Approximate values from a learned model.

Calculations on Rh3ZnTi2 [P4/mmm] with ML-r2SCAN meta-GGA yield a plasma frequency of 3.7 eV.
With ML-r²SCAN with HSE06's shift, we obtain for amorphous Ge30Si5Se65 (remark: a learned potential made the glass; this method failed a lab check) a predicted Tauc gap of 1.5 eV.
Calculations on Sc4GaTe [Pnma, No. 62] with ML-HSE06 hybrid DFT yield a predicted band gap of 0.0 eV.
Calculations on a dilute Mn solute in Li [P6_3/mmc, No. 194] with ML-r2SCAN meta-GGA yield a heat of solution from its element of 0.6 eV.
Calculations on Zr at the Ho position (ZrHo) in CsHoMgTe3 [Cmcm, No. 63] with ML-HSE06 hybrid DFT (remark: further charges may be stable; 4f levels left out) yield a transition level above valence band (0/-1) of 2.2 eV.
Calculations on Mg24HgCd7O32 [P4/mmm, No. 123] with ML-r2SCAN meta-GGA yield a predicted band gap of 1.2 eV.
Calculations on Th3As5S [P2_1/c, No. 14] with ML-r2SCAN meta-GGA yield a shear modulus of 52 GPa.
With ML-r²SCAN+rVV10, we obtain for Al(111) in contact with PtSi(111) (remark: this method failed a lab check) a work of separation of 2.3 J/m².
With ML-r²SCAN with HSE06 band edges, we obtain for Pb at the Y position (PbY) in KY3F10 [Fm-3m, No. 225] (in the growth regime where the defect forms most readily) (remark: further charges may be stable) a formation energy with Fermi level in mid gap of -0.1 eV.
Calculations on Cu2BeSnS4 [I-42m] with ML-r2SCAN meta-GGA yield a hole mass of 0.8 m_e.
Calculations on single-layer MoSe2 on a Tl(10-10) electrode with ML-r²SCAN+rVV10 yield a unrelaxed work of separation of 0.4 J/m².
Calculations on CaLa13In5Pd2 [Fmm2, No. 42] with ML-r2SCAN meta-GGA yield a predicted band gap of 0.0 eV.